Predictions of a model fitted to DFT for possibly hypothetical materials (not first-principles results).

C<sub>14</sub>H<sub>15</sub>ClN<sub>2</sub>OPd (No. 2) was studied in ML-r2SCAN+rVV10, where its G equals 5.2 GPa. Within ML-r2SCAN, InTi<sub>2</sub>Sc (No. 63) is found to have a formation energy from the elements of -0.26 eV per atom. The (100) surface of VGeO<sub>2</sub> (No. 166) was studied in ML-r2SCAN, where its electron work function equals 4.04 eV. The (401) surface of In<sub>2</sub>MgAg<sub>2</sub>Te<sub>5</sub> (No. 20) was studied in ML-r2SCAN, where its surface formation energy equals 0.31 J/m².